* Ba2Fe4Pd3Sb (P-4m2, No. 115): ML-r2SCAN DOS(E_F) (with SOC) 0.585 per eV per atom
* Fe4SnSbMo4Pt6 (P1): ML-r2SCAN DOS(E_F) 0.531 per eV per atom
* TaSe3(001) on AlGaN2(010) [wurtzite (10-10)]: ML-r²SCAN+rVV10 shortest distance across the interface 2.37 Å
* Cs3Bi7O9Te3 (P63, No. 173): ML-r2SCAN C13 9 GPa
* Hf6V2Te3S9 (P-6, No. 174): ML-r2SCAN mean sound velocity v_m 2.77 km s⁻¹
* GeSbSeO glass (atomic ratio Ge:Sb:Se:O = 19:32:31:18): ML-r²SCAN+rVV10 (remark: a learned potential made the glass) average atomic coordination 3.1
* La2Ga3 (P4/mmm): ML-r2SCAN zero-point energy (ZPE) 20.1 meV atom⁻¹
* Ir2NiZn6 (P-31m, No. 162): ML-r2SCAN estimated band-gap energy (incl. SOC) 0.00 eV
* Ca2SnGe2 (P4/mbm, No. 127): ML-r2SCAN bulk modulus B 51 GPa
* Li24B2Ru3O21 (P63cm), at 300 K: ML-r2SCAN percent of heat-carrying phonon scattering due to four-phonon processes 5.62
* NiCrF7 (P21): ML-r²SCAN+U+rVV10 largest atomic magnetic moment 1.68 μB
* KHC5O4S2 (P21/c, No. 14): ML-HSE06 estimated lowest direct bandgap 1.79 eV